These calculated values have been blurred a little, so none is exact

Crystal & Symmetry & System & Functional & Remark & Result \\
\hline
m-ZrO$_{2}$ & - & Nb at the Zr position next to an O interstitial & approximate HSE06 & Nb_Zr–O_i(-3) is lower with its parts further apart; the host may rearrange around Nb_Zr–O_i(-3) & transition level above valence band (-2/-3) 5.09 eV \\
BN & F-43m & Be on B's site next to interstitial H & approximate HSE06 & - & transition level above valence band (0/-2) 4.7 eV \\
monoclinic HfO2 & P21/c & F on O's site next to Y on Hf's site & approximate HSE06 & - & transition level above valence band (+1/0) 0.95 eV \\
C-type Y$_{2}$O$_{3}$ & - & Si at the Y position next to interstitial H & approximate HSE06 & - & transition level above valence band (+2/0) 3.81 eV \\